ML-r2SCAN+rVV10 gives amorphous Si80Sc20 oxide (remark: a learned potential made the glass) a mass density ρm of 2.48 g cm⁻³.
ML-r2SCAN+rVV10 gives La-Ca-Nb-Zr-O-N glass (cation ratio La:Ca:Nb:Zr = 38:24:22:16, N/(N+O) = 0.09) (remark: a learned potential made the glass) a mass density ρm of 5.19 g cm⁻³.
ML-r2SCAN+rVV10 predicts that amorphous Cr17As35Sn25Se23 (remark: a learned potential made the glass) has a mass density ρm of 5.42 g cm⁻³.
ML-r2SCAN+rVV10 gives Y₀.₅₃Ti₀.₂₇Zr₀.₂Ox glass (remark: a learned potential made the glass) a mass density ρm of 4.97 g cm⁻³.
ML-r2SCAN gives amorphous Zr82La18 (remark: a learned potential made the glass) a mass density ρm of 6.46 g cm⁻³.
ML-r2SCAN+rVV10 gives amorphous Nb89Pd11 oxynitride with 42% N (remark: a learned potential made the glass) a mass density ρm of 5.09 g cm⁻³.
ML-r2SCAN+rVV10 gives Ga–Si–Sb–Se glass (4 at.% Ga, 29 at.% Si, 9 at.% Sb and 58 at.% Se) (remark: a learned potential made the glass) a mass density ρm of 3.71 g cm⁻³.
ML-r2SCAN+rVV10 predicts that Sb–Te–Se glass (57 at.% Sb, 26 at.% Te and 17 at.% Se) (remark: a learned potential made the glass) has a mass density ρm of 5.86 g cm⁻³.
ML-r2SCAN+rVV10 predicts that In₀.₆₇Sn₀.₂₈Si₀.₀₅Ox glass (remark: a learned potential made the glass) has a mass density ρm of 6.60 g cm⁻³.
ML-r2SCAN+rVV10 predicts that amorphous Si52Bi37Mo11 oxide (remark: a learned potential made the glass) has a mass density ρm of 5.19 g cm⁻³.
ML-r2SCAN+rVV10 predicts that Si–As–Te glass (14 at.% Si, 51 at.% As and 35 at.% Te) (remark: a learned potential made the glass) has a mass density ρm of 4.80 g cm⁻³.
ML-r2SCAN+rVV10 predicts that As–Te–Se glass (47 at.% As, 28 at.% Te and 25 at.% Se) (remark: a learned potential made the glass) has a mass density ρm of 4.94 g cm⁻³.